Machine-learning estimates, not calculations

ML-HSE06 gives Be on Si's site next to S on Si's site in 3C-SiC (space group F-43m) (remark: shallow levels aren't counted) a (+/0) charge transition level above the VBM of 0.37 eV.
surrogate HSE06 predicts that Si on Hf's site next to interstitial Hf in HfO2 (space group Pca21) has a complex binding energy for neutral defects (energy cost of separating the pair) of 2.36 eV.
ML-HSE06 gives K at an interstitial site next to O at an interstitial site in β-Si3N4 (space group P63/m) (remark: shallow levels aren't counted) a (+/-) charge transition level above the VBM of 1.77 eV.
ML-HSE06 gives a Sb-on-Be substitution next to vanadium at an interstitial site in wurtzite BeO (space group P63mc) (remark: shallow levels aren't counted) a (0/-) charge transition level above the VBM of 7.32 eV.
surrogate HSE06 predicts that a Nb-on-Mo substitution next to Li at an interstitial site in molybdenite (MoS2) (space group P63/mmc) has a complex binding energy for neutral defects (energy cost of separating the pair) of 1.81 eV.
surrogate HSE06 gives Cl at an interstitial site next to O at an interstitial site in GaAs a complex binding energy for neutral defects (energy cost of separating the pair) of 0.45 eV.
ML-estimated HSE06 predicts that a vacant Al site next to a N interstitial in AlN has a complex binding energy for Va_Al^{0} + N_i^{+} ⇌ (Va_Al-N_i)^{+} (energy cost of separating the pair) of 3.82 eV.
estimated HSE06 predicts that a P-on-O substitution next to a Si-on-Zn substitution in ZnO has a complex binding energy for EF at midgap (energy cost of separating the pair) of 1.17 eV.
ML-r²SCAN gives Zn_i migration in monoclinic ZrO2 (q=0) a migration barrier of 2.18 eV.
ML-HSE06 predicts that Ta on Si's site next to Te on Si's site in diamond cubic Si (space group Fd-3m) (remark: shallow levels aren't counted) has a (3+/2+) charge transition level above the VBM of 0.02 eV.
estimated HSE06 predicts that Cr migration by the interstitial mechanism in YOF (space group R-3m) (rhombohedral, charge +2) has a migration barrier of 2.02 eV.
ML-predicted HSE06 predicts that C at an interstitial site next to Li at an interstitial site in β-Ga2O3 (space group C2/m) has a complex binding energy for EF at midgap (energy cost of separating the pair) of -0.45 eV.